* Si(110)/MgCu₂ interface, with Li segregation: ML-DFT-r2SCAN interface energy 0.53 J m⁻²
* cubic La₂CuZn₆(110) surface (Fm3̄m): ML-DFT-r2SCAN surface formation energy 1.07 J m⁻²